{"formula": "Cu3As", "sg": "I-43d", "case": "(100) surface", "xc": "ML-BEEF-vdW, on RPBE's structures", "energy of adsorption Ead of hydrogen at the BEEF-vdW level [eV]": -0.2}
{"formula": "In₀.₅Al₀.₁₂₅Ga₀.₃₇₅P/Si₀.₁₂₅Ge₀.₈₇₅ heterojunction, coherently strained to (001)-oriented Si₀.₂₅Ge₀.₇₅", "xc": "ML-HSE06 + spin-orbit coupling", "remark": "this method failed a lab check", "conduction band lineup (Si₀.₁₂₅Ge₀.₈₇₅ measured from In₀.₅Al₀.₁₂₅Ga₀.₃₇₅P) [eV]": -0.2}
{"formula": "monolayer MoSSe (S side down) on Rh(111)", "xc": "ML-r2SCAN+rVV10 with HSE06 band edges", "remark": "this method failed a lab check", "n-type Schottky barrier height [eV]": 0.7}
{"formula": "monolayer h-BN on Ti3C2Cl2", "xc": "ML-r2SCAN+rVV10", "work of separation without relaxation [J m⁻²]": 0.3}
{"formula": "InN(101̄0) on RbHoS₂(0001)", "xc": "ML-r2SCAN+rVV10 with HSE06 band edges", "remark": "4f levels left out", "valence band lineup (InN measured from RbHoS₂) [eV]": -1.1}
{"formula": "amorphous (BaO)₀.₆₅₄(Ga₂O₃)₀.₂₈₂(SiO₂)₀.₀₆₄", "xc": "ML-r2SCAN with HSE06's shift", "remark": "a learned potential made the glass; this method failed a lab check", "estimated Tauc band gap [eV]": 4.1}
{"formula": "InSbS₃", "sg": "No. 62", "xc": "ML-r2SCANh", "optical dielectric constant": 7.9}
{"formula": "Ba2La2Nb2AgAu", "sg": "P1", "xc": "ML-r2SCAN", "estimated E_gap [eV]": 0.0}
{"formula": "Li₃TaO₄(001) on cubic ZnS(110)", "xc": "ML-r2SCAN+rVV10 with HSE06 band edges", "valence band lineup (Li₃TaO₄ measured from ZnS) [eV]": -1.9}
{"formula": "CsYTe2", "sg": "R-3m", "case": "Te vacancy, in the growth that favours it most", "xc": "ML-r2SCAN+rVV10 with HSE06 band edges", "remark": "further charges may be stable", "defect formation enthalpy with the Fermi energy at midgap [eV]": 0.2}
{"formula": "Pd10ZnIn6", "sg": "P-31m", "xc": "ML-r2SCAN", "ħω_p [eV]": 5.4}
{"formula": "germanium(IV) sulfide (GeS₂)", "sg": "No. 141", "case": "(001)-oriented surface, from the bulk band edges", "xc": "ML-r2SCAN", "ionization potential (IP) [eV]": 6.3}
{"formula": "Pd₃AuY₂Si₄", "sg": "No. 12", "xc": "ML-r2SCAN", "modulus of elasticity in shear [GPa]": 56}
{"formula": "KNa7Ge4S12", "sg": "P21/c", "case": "Al on Ge's site", "xc": "ML-r2SCAN with HSE06 band edges", "remark": "further charges may be stable", "ε(0/-1) − Ev [eV]": 1.0}
{"formula": "P63/mmc InGaO3(0001) on Fd-3m ZnCr2O4(110)", "xc": "ML-r2SCAN+rVV10 with HSE06 band edges", "valence band lineup (InGaO₃ measured from ZnCr₂O₄) [eV]": -1.5}
{"formula": "NiZr₆Sb₂", "sg": "No. 8", "xc": "ML-PBEsol + spin-orbit coupling", "electrical resistivity at 300 K [μΩ·cm]": 87}
{"formula": "amorphous B76Si18Li6 oxide", "xc": "ML-r2SCAN", "remark": "a learned potential made the glass", "εs": 3.8}
{"formula": "CaPdAl5", "sg": "P4/mmm", "case": "neutral Al vacancy, Al-rich", "xc": "ML-PBEsol", "defect formation energy [eV]": 1.2}
{"formula": "Sc₃BO₂", "sg": "No. 194", "xc": "ML-r2SCAN", "electrical resistivity at 300 K [μΩ·cm]": 66}
{"formula": "Cu₇Pd₄La₃ (100)", "sg": "No. 12", "xc": "ML-r2SCAN+rVV10", "γ_surf [J m⁻²]": 1.4}
{"formula": "C₁₂H₈CuN₂O₄", "sg": "No. 9", "case": "at a temperature of 300 K", "xc": "ML-r2SCAN", "lattice thermal conductivity without isotope scattering [W/(m K)]": 1.6}
{"formula": "ZnPt₉Nb₂", "sg": "No. 123", "xc": "ML-r2SCAN", "estimated E_gap [eV]": 0.0}
{"formula": "PdBi₂ in contact with c-BN(110)", "xc": "ML-r2SCAN with HSE06 band edges", "remark": "this method failed a lab check", "n-type Schottky barrier height [eV]": 2.2}
{"formula": "RbLi6NbO6", "sg": "R-3m", "case": "(10-11) surface, from the bulk band edges", "xc": "ML-r2SCAN", "ionization potential (IP) [eV]": 3.8}